# Values estimated by a neural network

Calculations on amorphous Tm₀.₈Tb₀.₂O₁.₅ deposited on GaN with ML-r2SCAN with hybrid band edges (remark: a learned potential made the glass; this method failed a lab check; 4f levels left out) yield a conduction band discontinuity (Tm₀.₈Tb₀.₂O₁.₅ minus GaN) of 1.3 eV.
With ML-r2SCAN with hybrid band edges, we obtain for amorphous Si0.6Ga0.4O1.8 on InSb (remark: a learned potential made the glass; this method failed a lab check) a conduction band discontinuity (Si₀.₆Ga₀.₄O₁.₈ minus InSb) of 3.2 eV.